# A fitted model's guesses for possibly hypothetical materials

[ML-r²SCAN+rVV10] BaTe2(112) (I4/mcm) on top of Ga2AsP(100) (P-4m2) [zincblende (110)] (remark: this method failed a lab check): ideal work of separation (W_sep) = 0.69 J/m2
[ML-r²SCAN+U] Y3VO5(OH)3 (P21/m): effective hole mass = 14.6 m_e